# ML estimates for materials that may not exist

amorphous gallium-arsenic-selenium (20 at.% Ga, 7 at.% As and 73 at.% Se) by ML-r2SCAN with HSE06's shift (remark: a learned potential made the glass; this method failed a lab check) → predicted Tauc band gap 1.4 eV